Estimates, from a fitted model

For each compound: ML-estimated bandgap [eV]; ML-estimated formation enthalpy [eV per atom]; ML-estimated highest Raman-active frequency [cm-1]; ML-estimated volume per atom [Å³]; ML-estimated melting point [K]
Ti0.9768Ge0.0302S2 | 0.75 -1.42 376 19.23 1400
WH18Ge3S2O13N2 | 3.82 -1.07 2887 10.00 570
HgSiN2 | 2.58 -0.42 1010 12.47 1400
BaSiAg2Se4 (I-4) | 1.82 -0.90 405 25.8 1200
K2LiAsO4 (C2/m) | 5.41 -2.07 895 15.24 1200
GdErCuO3 | 2.94 -3.03 593 14.19 1900
BaCdSiS4 | 3.74 -1.38 542 25.3 1400
K2La2CdSeS8 | 2.57 -1.40 407 25.8 1100